Properties predicted by machine learning (not simulated directly):

## film of Ni (111) on layered boron nitride-structured BN (0001)
ML-r²SCAN+rVV10 with HSE06 band edges results
electron barrier: 3.1 eV

## CaAl₂Si₂ [P3̄m1], Al–Si exchange defect, charge: 0
ML-DFT-r2SCAN results
energy to exchange two nearby atoms: 2.0 eV